Predictions of a model fitted to DFT for possibly hypothetical materials (not simulated directly).

ML-r2SCAN+rVV10 run on PtSe4 [P2_1/c], neutral point defect V_Se, under selenium-rich conditions finished: formation energy = 1.0 eV
ML-HSE06 with spin–orbit coupling run on interface of Al0.125Ga0.875As0.25P0.75 with AlP on a (110) GaAs substrate (remark: this method failed a lab check) finished: electron barrier from the first layer into the second = -0.4 eV
ML-HSE06 run on C11H9ClSe4O4 [P-1] finished: estimated band gap = 2.2 eV
ML-r2SCAN+rVV10 run on Tl3Ac2PuS6 [C2/m] finished: mean electron effective mass = 17 electron masses
ML-r2SCAN with HSE06 band edges run on interface between HfIr3 and O-terminated diamond(111) (remark: this method failed a lab check) finished: electron barrier = 3.9 eV
ML-HSE06 run on a-Si8Ge5Se72S15 (remark: a learned potential made the glass) finished: estimated gap without tail states = 2.5 eV
ML-r2SCAN run on interface between SrVO3 and GaN(000-1) finished: interface energy = 0.2 J/m²
ML-r2SCAN with hybrid band edges run on film of Dy0.7In0.3O1.5 on GaN (remark: a learned potential made the glass; this method failed a lab check; 4f levels left out) finished: electron barrier = 0.0 eV
ML-r2SCAN with HSE06's shift run on a-B40Sb14S21Ag25 (remark: a learned potential made the glass; this method failed a lab check) finished: estimated Tauc gap = 1.2 eV
ML-r2SCAN with hybrid band edges run on amorphous P0.7Pr0.3O2.2 on Ga2AsSb (remark: a learned potential made the glass; this method failed a lab check; 4f levels left out) finished: electron barrier = 4.1 eV
ML-r2SCAN with HSE06 band edges run on interface between Ga and 4H-SiC(0001) (remark: this method failed a lab check) finished: electron barrier = 1.3 eV
ML-r2SCAN+rVV10 run on AuSn4(001)/BaCl2(001) stack (remark: this method failed a lab check) finished: work of separation = 0.3 J/m²
ML-r2SCAN run on La2Fe2GeSi [P4mm] finished: resistivity at 300 K = 117 μΩ cm
ML-r2SCAN run on sodium cyanide (NaCN) [P6_3mc] finished: bulk modulus = 25 GPa
ML-HSE06 with spin–orbit coupling run on interface of InAs with AlGaAs (Al fraction 0.1875) on a (001) InP substrate (remark: this method failed a lab check) finished: electron barrier from the first layer into the second = 0.5 eV
ML-r2SCAN run on interface between CoTa and SiO2 (remark: a learned potential made the glass) finished: unrelaxed work of separation = 1.8 J/m²